Estimates, from a fitted model

For each compound: ML-estimated thermal conductivity [W/(cm K)]; ML-estimated highest optical phonon frequency [cm⁻¹]; ML-estimated coefficient of linear thermal expansion [ppm/K]; ML-estimated Debye temperature [kelvin]; ML-estimated T_m [K]
Zr2CoO5 is 0.035 744 8.6 510 2200
Rb2Ge2BiF9 is 0.008 603 26.7 210 720
In0.98Ga0.02GeTe3 is 0.0072 278 14.0 170 860
Al3Tl4In3Te9Se2 is 0.0034 358 13.2 150 1000
Al0.8C0.2N is 0.11 1520 5.1 750 2000
Rb9BiS6 is 0.0057 258 29.6 160 1000
CrInSe3 is 0.018 279 9.9 210 1200
Na4PbI6 is 0.0038 147 37.0 130 750